Predictions of a model fitted to DFT for known or invented materials:

BeLi<sub>2</sub>MnSe<sub>4</sub> (I-42m), at 300 K
functional: ML-r²SCAN+rVV10
lattice thermal conductivity: 7.6 W m⁻¹ K⁻¹

Ba<sub>2</sub>CoNbO<sub>6</sub> (Fm-3m), at 300 K
functional: ML-r²SCAN+U
lattice thermal conductivity: 10.0 W m⁻¹ K⁻¹

BrH<sub>3</sub>Sn<sub>2</sub> (P-3m1), at 300 K
functional: ML-r²SCAN
lattice thermal conductivity: 1.12 W m⁻¹ K⁻¹

Sr3ZrSe5 (C2/c), at 300 K
functional: ML-r²SCAN
lattice thermal conductivity: 1.30 W m⁻¹ K⁻¹

Cr<sub>2</sub>GaO<sub>6</sub>Y (R3), at 300 K
functional: ML-r²SCAN+U
lattice thermal conductivity: 9.7 W m⁻¹ K⁻¹

Au<sub>3</sub>Ba<sub>3</sub>P<sub>2</sub>S<sub>8</sub> (P1), at 300 K
functional: ML-r²SCAN
lattice thermal conductivity: 0.56 W m⁻¹ K⁻¹

Co<sub>3</sub>NiO<sub>8</sub>Pb (C2/m), at 300 K
functional: ML-r²SCAN+U
lattice thermal conductivity: 18.2 W m⁻¹ K⁻¹

CoMg<sub>3</sub>Te<sub>4</sub> (P-4m2), at 300 K
functional: ML-r²SCAN+rVV10
lattice thermal conductivity: 10.4 W m⁻¹ K⁻¹

B<sub>2</sub>Ge<sub>2</sub>O<sub>8</sub>Sr (Pnma), at 300 K
functional: ML-r²SCAN
lattice thermal conductivity: 3.25 W m⁻¹ K⁻¹

CdCr<sub>2</sub>Sb<sub>6</sub>Si (Cmc2<sub>1</sub>), at 300 K
functional: ML-r²SCAN+U
lattice thermal conductivity: 1.95 W m⁻¹ K⁻¹

C<sub>10</sub>H<sub>11</sub>CrNO<sub>2</sub> (P2<sub>1</sub>/m), at 300 K
functional: ML-r²SCAN
lattice thermal conductivity: 1.45 W m⁻¹ K⁻¹

MoO<sub>6</sub>Sc<sub>2</sub> (P2/c), at 300 K
functional: ML-r²SCAN
lattice thermal conductivity: 4.5 W m⁻¹ K⁻¹

GaLa<sub>2</sub>O<sub>6</sub>Sc (P2<sub>1</sub>/c), at 300 K
functional: ML-r²SCAN+U
lattice thermal conductivity: 4.6 W m⁻¹ K⁻¹

InO<sub>4</sub>Te (P2<sub>1</sub>/c), at 300 K
functional: ML-r²SCAN+U
lattice thermal conductivity: 6.0 W m⁻¹ K⁻¹

NiSnTi (F-43m), at 300 K
functional: ML-r²SCAN
lattice thermal conductivity: 18.1 W m⁻¹ K⁻¹

AlGaLa<sub>2</sub>O<sub>6</sub> (P2<sub>1</sub>/c), at 300 K
functional: ML-r²SCAN+U
lattice thermal conductivity: 5.0 W m⁻¹ K⁻¹

B<sub>2</sub>S<sub>3</sub> (R-3c), at 300 K
functional: ML-r²SCAN
lattice thermal conductivity: 11.0 W m⁻¹ K⁻¹

Ag<sub>6</sub>Hf<sub>5</sub>Na<sub>2</sub>Pr<sub>6</sub>Te<sub>23</sub> (Pnma), at 300 K
functional: ML-r²SCAN
lattice thermal conductivity: 0.67 W m⁻¹ K⁻¹

Ca2ZnSbAs (Cmc21), at 300 K
functional: ML-r²SCAN+rVV10
lattice thermal conductivity: 2.24 W m⁻¹ K⁻¹

ClCo<sub>5</sub>Cr<sub>3</sub>O<sub>12</sub> (P6<sub>3</sub>), at 300 K
functional: ML-r²SCAN+U
lattice thermal conductivity: 5.4 W m⁻¹ K⁻¹

H<sub>2</sub>NaO<sub>3</sub>P (Pna2<sub>1</sub>), at 300 K
functional: ML-r²SCAN
lattice thermal conductivity: 1.40 W m⁻¹ K⁻¹

GeS<sub>2</sub>Se<sub>2</sub>Sr<sub>2</sub> (P1), at 300 K
functional: ML-r²SCAN+rVV10
lattice thermal conductivity: 0.88 W m⁻¹ K⁻¹

Bi<sub>2</sub>GeO<sub>6</sub>Zn (Pbcn), at 300 K
functional: ML-r²SCAN
lattice thermal conductivity: 1.20 W m⁻¹ K⁻¹

In<sub>2</sub>O<sub>10</sub>Rb<sub>2</sub>Si<sub>3</sub> (Fdd2), at 300 K
functional: ML-r²SCAN
lattice thermal conductivity: 0.96 W m⁻¹ K⁻¹